{"compound": "crystalline W3Rh deposited on a-HfO2, with 7 interfacial O atoms per nm²", "method": "ML-r²SCAN", "remark": "a learned potential made the glass", "work of separation W_sep without relaxation [J m-2]": 2.36}
{"compound": "largely disordered PtTi deposited on a-HfO2, with 2 interfacial O atoms per nm²", "method": "ML-r²SCAN", "remark": "a learned potential made the glass", "work of separation W_sep without relaxation [J m-2]": 4.09}
{"compound": "W3Ti deposited on a-HfSiO4", "method": "ML-r²SCAN", "remark": "a learned potential made the glass", "work of separation W_sep without relaxation [J m-2]": 2.27}
{"compound": "Pt3La on amorphous HfO2", "method": "ML-r²SCAN", "remark": "a learned potential made the glass", "work of separation W_sep without relaxation [J m-2]": 2.49}
{"compound": "largely disordered Ni3Ti deposited on a-HfO2", "method": "ML-r²SCAN", "remark": "a learned potential made the glass", "work of separation W_sep without relaxation [J m-2]": 3.49}
{"compound": "Ta3Si deposited on a-ZrO2, with 4.5 interfacial O atoms per nm²", "method": "ML-r²SCAN", "remark": "a learned potential made the glass", "work of separation W_sep without relaxation [J m-2]": 3.45}
{"compound": "CrIr deposited on a-HfO2", "method": "ML-r²SCAN", "remark": "a learned potential made the glass", "work of separation W_sep without relaxation [J m-2]": 2.76}
{"compound": "crystalline W3RuC4 deposited on a-Al2O3, with 2 interfacial O atoms per nm²", "method": "ML-r²SCAN", "remark": "a learned potential made the glass", "work of separation W_sep without relaxation [J m-2]": 1.94}